Estimates for ideal, clean interfaces

Formula; Functional; Work of separation [J/m²]
Ccce AuSn4(010) on P6/mmm HfB2(0001); ML-r²SCAN+rVV10; 3.32
PbTe(100) (Fm-3m) on a FeF2(001) (P4_2/mnm) substrate; ML-r²SCAN+rVV10; 0.96